Neural-network predictions for materials that may not exist

With ML-r2SCAN, we obtain for Ti at the Zr position in ZrO$_{2}$ (P2$_{1}$/c) (remark: further charges may be stable) a (0/-1) CTL above the VBM of 3.80 eV.

Calculations on La$_{5}$O$_{2}$NSe$_{4}$ (C2/m) with ML-r2SCAN (remark: without LO-TO splitting) yield a highest-frequency Γ mode without LO–TO splitting of 514 cm⁻¹.

Calculations on Ta (110)/bixbyite-type Sc$_{2}$O$_{3}$ (110) with ML-r2SCAN+rVV10 with HSE06 band edges yield an n-type barrier height of 1.51 eV.

With ML-r2SCAN, we obtain for a (40$\bar{1}$)-oriented Ca$_{3}$Zn$_{2}$B$_{2}$O$_{8}$ surface (Cm) (from the bulk band edges) an ionization potential (IP) of 5.41 eV.

With ML-r2SCAN+rVV10 with HSE06 band edges, we obtain for Pt (001)/rhombohedral oxyfluoride-type YOF (0001) an n-type barrier height of 4.26 eV.

Calculations on RuGa on AlN(10-10) with ML-r2SCAN with HSE06 band edges (remark: this method failed a lab check) yield an n-type barrier height of 2.88 eV.

With ML-r2SCAN with HSE06 band edges, we obtain for the interface between CoSi$_{2}$ and AlGaN$_{2}$ (000$\bar{1}$) (remark: this method failed a lab check) an n-type barrier height of 0.74 eV.

Calculations on paired B-on-Zn and Zn-on-B antisites in RbZn$_{4}$(BO$_{3}$)$_{3}$ (P2/c) (charge: 0) with ML-r2SCAN yield a defect formation energy E$_{form}$ of a closely spaced antisite pair of 2.04 eV.

Calculations on the YPtSb (100) (F$\bar{4}$3m)/TiO$_{2}$ (110) (P4$_{2}$/mnm) interface with ML-r2SCAN+rVV10 (remark: this method failed a lab check) yield a work of separation W$_{sep}$ of 1.28 J m-2.

With ML-r2SCAN, we obtain for ZrPtSn$_{2}$ (Immm) a bulk modulus B of 119 GPa.

Calculations on Be2SnSiN4 (Pmn21) with ML-r2SCAN (remark: without LO-TO splitting) yield a highest-frequency Γ mode without LO–TO splitting of 915 cm⁻¹.

Calculations on paired Tl-on-As and As-on-Tl antisites in TlAsO$_{2}$ (Pca2$_{1}$) (charge: 0) with ML-r2SCAN yield a defect formation energy E$_{form}$ of a closely spaced antisite pair of 1.71 eV.